Within ML-r²SCAN+rVV10, Co2MnAl(110) on top of ZrSe3(101) (remark: this method failed a lab check) is found to have a work of separation of 2.04 J/m².